Neither calculated nor measured, every value below is a machine-learned model's estimate of what the named method would find. Some random noise has been added.

For reference, the ML-estimated HSE06 cumulative binding energy for a vacant site bordered by two Al and two Bi in substitutional positions in Si (Fd-3m) (remark: all defects neutral) is 5.70 eV.
Result for a dopant-vacancy complex of composition SnGe3V in silicon, ML-estimated HSE06 level, overall cluster binding energy (all species neutral, positive when more stable than the fully separated parts): 2.96 eV.
For a system consisting of the defect in germanium made by adding the Co_i defect to a single S4V defect, the ML-estimated HSE06 neutral-interstitial binding energy is 1.9 eV.
Using ML-estimated HSE06, we find that the neutral complex binding energy for the Sr-on-Ge substitution next to interstitial H in SiGe is 2.7 eV.
Evaluating the pair stabilization energy (energy saved by combining two neutral defects into a neutral complex) for the 1NN complex of the Cu_i defect with the W interstitial in SiGe, ordered as zinc blende (the real alloy is random) with ML-estimated HSE06 gives 0.83 eV.
ML-estimated HSE06 predicts the defect-defect binding energy for the first-neighbour pair formed by Ni at a site normally held by Ge and P substituting for Ge in SiGe, ordered as zinc blende (the real alloy is random) (remark: all defects neutral) to be about 1.5 eV.
According to ML-estimated HSE06, the full dissociation energy (cost of separating the cluster into a vacancy and individual dopants, all neutral) for the MgTeV complex in Si equals 5.45 eV.
For the pair binding energy (energy of the isolated neutral defects minus that of the neutral pair) of the Ag-on-Ge substitution in the first coordination shell of B on the Ge sublattice in germanium, ML-estimated HSE06 yields 0.45 eV.
In the ML-estimated HSE06 description of the Cu interstitial bound to a vacant site bordered by three In in substitutional positions in germanium, the incremental binding energy (separate cluster and interstitial minus the combined complex, all neutral) is 1.64 eV.
For the pair binding energy of an interstitial Cu atom next to Pt on the Ge sublattice in germanium (remark: all defects neutral), ML-estimated HSE06 yields 1.44 eV.
Here the complex binding energy (sum of the two neutral formation energies minus that of the neutral pair) for SiGe (F-43m) with the Re_Ge substitutional defect sitting right next to Na on the Ge sublattice is given by ML-estimated HSE06 as 1.0 eV.
ML-estimated HSE06 | a defect pair in SiGe (F-43m) with W occupying one Si site next to P substituting for Ge | neutral-pair binding energy (positive when the pair is more stable than its separate neutral parts) | 1.96 eV
